Estimates for ideal, clean interfaces

P63/mmc Hf2S(0001) on Im-3m Nb(111) by estimated r²SCAN+rVV10 -> work of separation 3.71 J/m²
CaPtF6(01-12) [R-3] grown on BaSiF6(11-20) [R-3m] by estimated r²SCAN+rVV10 -> work of separation 0.32 J/m²
Zn(0001)/WO3(001) (monoclinic tungsten trioxide type) interface by estimated r²SCAN+rVV10 (remark: this method failed a lab check: a work of adhesion's change between two substrates) -> work of separation 0.59 J/m²
Nb3Au(110) [Pm-3n] grown on Gd2Ti2O7(110) [Fd-3m] by estimated r²SCAN+rVV10 (remark: this method failed a lab check: work of separation) -> work of separation 2.15 J/m²
Pm-3m LaPd3(100) on I4/mmm Pt2Si(101) by estimated r²SCAN+rVV10 -> work of separation 3.08 J/m²
MoB2(01-12) [R-3m] grown on WC(10-10) [P-6m2] by estimated r²SCAN+rVV10 -> work of separation 3.97 J/m²
Pt(111) on MgB-ended MgB2(10−14) (aluminium diboride structure) by estimated r²SCAN+rVV10 (remark: this method has passed no lab check, and failed one on pairs that react) -> work of separation 3.75 J/m²
P21/m Ir4Si5(100) on Fd-3m LiZn(110) by estimated r²SCAN+rVV10 -> work of separation 2.47 J/m²
F-43m CuBr(110) on Fm-3m Na2O(110) by estimated r²SCAN+rVV10 -> work of separation 1.12 J/m²
TlCl(110) [Pm-3m] grown on SrH2(100) [Pnma] by estimated r²SCAN+rVV10 -> work of separation 0.69 J/m²
Al3Sc(111) on TaB(101) (CrB structure) by estimated r²SCAN+rVV10 (remark: this method has passed no lab check, and failed one on pairs that react) -> work of separation 3.4 J/m²
AgGaSe2(110) [I-42d] grown on CdCl2(0001) [R-3m] by estimated r²SCAN+rVV10 -> work of separation 0.17 J/m²
TiAl(101)/Li2O(111) (antifluorite type) interface by estimated r²SCAN+rVV10 (remark: this method failed a lab check: a work of adhesion's change between two substrates) -> work of separation 0.81 J/m²
Ni(100) [Fm-3m] grown on ZnF2(100) [P42/mnm] by estimated r²SCAN+rVV10 (remark: this method failed a lab check: work of separation) -> work of separation 1.02 J/m²
PrHg(100) [Pm-3m] grown on MoN(10-10) [P63mc] by estimated r²SCAN+rVV10 -> work of separation 3.18 J/m²
TiRu(110) [Pm-3m] grown on Nb3S4(10-10) [P63/m] by estimated r²SCAN+rVV10 -> work of separation 2.34 J/m²
Pmn21 Cu2CdSiSe4(010) on P-3m1 Nd2O3(0001) by estimated r²SCAN+rVV10 -> work of separation 0.71 J/m²
R-3m Ca2AsI(0001) on P21/c La2SiO5(100) by estimated r²SCAN+rVV10 -> work of separation 0.25 J/m²
Hf5Si3(10-10) [P63/mcm] grown on Xe(110) [Fm-3m] by estimated r²SCAN+rVV10 (remark: this method failed a lab check: work of separation) -> work of separation 0.2 J/m²
P4/nmm ZrS(001) on R-3m Sr3V2O8(01-12) by estimated r²SCAN+rVV10 (remark: this method failed a lab check: work of separation) -> work of separation 1.04 J/m²
Cmc21 Sr2Nb2O7(010) on Fm-3m LuN(100) by estimated r²SCAN+rVV10 -> work of separation 0.99 J/m²
CaCd2P2(0001) [P-3m1] grown on CaMg2Bi2(0001) [P-3m1] by estimated r²SCAN+rVV10 -> work of separation 1.01 J/m²
GeTe(100) [Fm-3m] grown on OsSi(100) [P213] by estimated r²SCAN+rVV10 -> work of separation 2.18 J/m²
Pt3Sn(111)/Nb-terminated Nb2AlC(0001) (211 MAX type) interface by estimated r²SCAN+rVV10 (remark: this method has passed no lab check, and failed one on pairs that react) -> work of separation 4.86 J/m²